formula; space group; theory; HSE06 adsorption energy of CO [eV]
(10-1) MoTa5C6 surface; #12; an ML model of the study of adsorption in HSE06 (starting from r2SCAN's structures); -0.96